# Neural-network predictions

Compound  Symmetry  Functional  Result
LaPd4In2Sn  R-3m  ML-r2SCAN meta-GGA  reflectance dip wavelength 457 nm
Li3AgO2F2  P2_1  ML-r2SCAN shifted to the HSE06 gap  zero-frequency electronic refractive index 1.91
K4ZnAs2  R-3m  ML-r2SCAN+rVV10  transverse speed of sound 1.78 km s⁻¹
Si4H12F2Ga2N2O8P2  P-1  ML-r2SCAN+rVV10 shifted to the HSE06 gap  refractive index at 589 nm 1.59